Surrogate-model predictions for materials that may not exist (not calculations)

We ran ML-HSE06 on Cs4Bi3Rh2O6F7 (P3m1, no. 156) and found that its predicted VBM–CBM gap is 2.7 eV.
We ran an ML model of an optimally tuned hybrid with spin-orbit coupling on Sr2ScNb13Pb9O45 (C2/m, no. 12) and found that its predicted VBM–CBM gap is 3.1 eV.
When Sr4Bi3NiO12 (Im-3m) is calculated with ML-HSE06, the predicted VBM–CBM gap is 0.0 eV.
When UCuPb (P63/mmc) is calculated with ML-HSE06, the predicted VBM–CBM gap is 0.0 eV.
We ran ML-DD-r²SCANH with spin-orbit coupling on Tl2CuVSe4 (C2, no. 5) and found that its predicted VBM–CBM gap is 1.4 eV.
We ran ML-HSE06 on ScHIBr (R3m) and found that its predicted VBM–CBM gap is 2.9 eV.
We ran ML-HSE06 on LiNiGa2Te4 (P-4m2, no. 115) and found that its predicted VBM–CBM gap is 1.0 eV.
We ran ML-HSE06 on ordered Ba0.5Ca0.5ZnI4 (P-6m2, no. 187) and found that its predicted VBM–CBM gap is 3.7 eV.
When ScMg(CN2)N (R3m, no. 160) is calculated with ML-HSE06, the predicted VBM–CBM gap is 3.8 eV.
We ran ML-G0W0 with spin-orbit coupling on AgIn3P2S2 (Cmmm, no. 65) and found that its predicted VBM–CBM gap is 1.0 eV.
When GaSnTaO6 (P-31c, no. 163) is calculated with ML-HSE06, the predicted VBM–CBM gap is 4.3 eV.
We ran ML-HSE06 on Be2BO2(BO3) (Ima2, no. 46) and found that its predicted VBM–CBM gap is 7.2 eV.
We ran ML-HSE06 on Na2Er2O(BO3)2 (P21/c) (remark: 4f levels left out) and found that its predicted VBM–CBM gap is 6.2 eV.
When SnAlClO6 (P312, no. 149) is calculated with ML-HSE06, the predicted VBM–CBM gap is 3.5 eV.
When KNaZn2In2S6 (P-1) is calculated with ML-HSE06+D3, the predicted VBM–CBM gap is 3.0 eV.
When BaTh3Te3 (P21/m, no. 11) is calculated with ML-HSE06, the predicted VBM–CBM gap is 0.0 eV.
We ran ML-DD-r²SCANH on SiP4H8 (P21/c, no. 14) and found that its predicted VBM–CBM gap is 5.6 eV.
We ran ML-HSE06 on Li8PaO6 (R-3, no. 148) and found that its predicted VBM–CBM gap is 1.4 eV.
When Ba2AsMoO6 (Fm-3m) is calculated with ML-HSE06, the predicted VBM–CBM gap is 1.1 eV.
When Cs2GeSbSe4I (P21, no. 4) is calculated with ML-HSE06, the predicted VBM–CBM gap is 2.4 eV.
We ran ML-HSE06 on KBaLaB6O12 (R3, no. 146) and found that its predicted VBM–CBM gap is 6.9 eV.
When La8Bi4SbTe3 (R-3m) is calculated with ML-HSE06, the predicted VBM–CBM gap is 0.0 eV.
When AsTeAt (P3m1, no. 156) is calculated with ML-HSE06, the predicted VBM–CBM gap is 1.1 eV.
When AcScGe2O7 (C222) is calculated with ML-HSE06, the predicted VBM–CBM gap is 5.5 eV.
When LaGa9Bi2 (R-3m, no. 166) is calculated with ML-HSE06, the predicted VBM–CBM gap is 0.0 eV.
When BaSrGa2Se5 (C2/c) is calculated with ML-G0W0 with spin-orbit coupling, the predicted VBM–CBM gap is 3.1 eV.
When BaIrZn3 (Im-3) is calculated with ML-HSE06, the predicted VBM–CBM gap is 0.0 eV.
When RbTh2(PO4)3 (C2/c, no. 15) is calculated with ML-evGW0, the predicted VBM–CBM gap is 8.9 eV.
When Mn2CdUO8 (P-1) is calculated with ML-HSE06, the predicted VBM–CBM gap is 2.7 eV.
We ran ML-HSE06 on Ba3Al2ZrO8 (P-3m1, no. 164) and found that its predicted VBM–CBM gap is 5.3 eV.
We ran ML-HSE06 on Cs2CaMnBr6 (R-3, no. 148) and found that its predicted VBM–CBM gap is 5.0 eV.
We ran ML-HSE06 on Zr5Mo13Pb3O34 (P63/mcm, no. 193) and found that its predicted VBM–CBM gap is 2.3 eV.